Calculated results with some random noise added

We ran approximate HSE06 on a C–N defect pair (CO–NO) in ferroelectric orthorhombic HfO2 and found that its transition level above valence band (+1/0) is 2.86 eV.